Machine-learning estimates for known or invented materials

monolayer GeS on ZrSiS | ML-r2SCAN+rVV10 | unrelaxed W_sep: 0.32 J m⁻²
Ag(100) contact to 1L-WS2 | ML-r2SCAN+rVV10 | unrelaxed W_sep: 0.68 J m⁻²
amorphous SiO2/HfO2 stack with an oxide layer whose cations are 75% tin and 25% niobium | ML-r²SCAN (remark: a learned potential made the glass; this method failed a lab check; the HfO2 is largely crystalline) | change in threshold voltage: -0.092 V
amorphous V0.7Al0.3O2.2/4H-SiC heterojunction | ML-r2SCAN with hybrid band edges (remark: a learned potential made the glass; this method failed a lab check) | conduction band discontinuity (V0.7Al0.3O2.2 relative to 4H-SiC): -0.04 eV
Ta(111) contact to 1L-h-BN | ML-r2SCAN+rVV10 with HSE06 band edges (remark: this method failed a lab check) | Schottky barrier to the conduction band: 1.46 eV
TiNiSO6 (P-31c) | ML-r2SCAN+U | G-modulus: 87 GPa
In5TlSe7 (P21/m) | ML-r²SCAN | enthalpy of formation: -0.68 eV/atom
amorphous (Al2O3)0.527(ZrO2)0.183(SiO2)0.168(BaO)0.122 | ML-r2SCAN+rVV10 (remark: a learned potential made the glass) | dens.: 3.59 g/cc
MoSr2O4F (C2/m) | ML-HSE | predicted band gap E_g: 1.96 eV
Ga2PbO2S2 (R-3m) | ML-r2SCAN+rVV10 | average electron effective mass: 0.45 m_0
Ge18H20Pt2 (P21/c) | ML-HSE | predicted band gap E_g: 1.65 eV
Bi2GdO4Cl (P4/mmm) | ML-r²SCAN | G-modulus: 39.6 GPa
Ir(111)/Ta-terminated Ta2N(0001) interface | ML-r2SCAN+rVV10 (remark: this method failed a lab check) | ideal work of separation (W_sep): 6.59 J m⁻²
BaRu(101) (P4/mmm) | an ML model of the study of adsorption in HSE06+D4 (starting from r2SCAN's structures) | HSE06-D4 adsorption energy of COOH: -2.29 eV
InP/Al0.5625Ga0.4375As0.6875Sb0.3125 heterostructure on a (110) InP substrate | ML-HSE06 + spin-orbit coupling (remark: this method failed a lab check) | CBO (Al0.5625Ga0.4375As0.6875Sb0.3125 relative to InP): 0.53 eV
CdS (Fm-3m), (331) surface | ML-r2SCAN+rVV10 | surface formation energy: 0.68 J m⁻²
Dy4SrBaO8 (Pmc21) | ML-PBE0 | electronic dielectric constant: 3.75
CdNa2GeSe4 (Pc) | ML-r2SCAN+rVV10 | G-modulus: 8.2 GPa
Ni(111)/Mo2C(111) interface | ML-r2SCAN+rVV10 (remark: this method failed a lab check) | ideal work of separation (W_sep): 3.81 J m⁻²
Ir(111)/WC-terminated W2C(110) interface | ML-r2SCAN+rVV10 (remark: this method failed a lab check) | ideal work of separation (W_sep): 4.91 J m⁻²
spinel MgLu2S4 | ML-r2SCAN and r2SCAN+rVV10 | electronic dielectric constant: 5.04
Cmcm TiSi2(010) on F-43m AlAs(110) | ML-r2SCAN+rVV10 (remark: this method failed a lab check) | separation work: 1.69 J m⁻²
GaAs0.125Sb0.875/AlP on GaAs(001) | ML-HSE06 + spin-orbit coupling (remark: this method failed a lab check) | CBO (AlP relative to GaAs0.125Sb0.875): -0.47 eV
GaBeMgF7 (P213) | ML-HSE | predicted band gap E_g: 8.74 eV
RuO2(110) contact to 1L-SnO | ML-r2SCAN+rVV10 with HSE06 band edges (remark: this method failed a lab check) | Schottky barrier to the conduction band: 2.32 eV
ThMg6 (P4/mmm), (001) surface | ML-r²SCAN | WF: 3.40 eV
film of Hf5Ge3 on InGaP2(001) | ML-r2SCAN with HSE06 band edges (remark: this method failed a lab check) | Schottky barrier to the conduction band: 0.81 eV
WSn3 gate electrode on amorphous HfSiO4 | ML-r²SCAN (remark: a learned potential made the glass; this method failed a lab check) | WF_eff: 4.50 eV
TiSb2 (Pnnm), (100) surface | ML-r²SCAN | WF: 4.50 eV
InMn (Fmmm), one indium and one manganese atom with their lattice sites swapped, charge: 0 | ML-r²SCAN | formation energy of a close antisite pair: 0.72 eV
BeHoSi (P4/nmm) | ML-r²SCAN | resistivity ρ at 300 K: 21.4 micro-ohm cm
CdHgTe2 (Pmn21), one cadmium and one mercury atom with their lattice sites swapped, charge: 0 | ML-r2SCAN+rVV10 | formation energy of a close antisite pair: 0.01 eV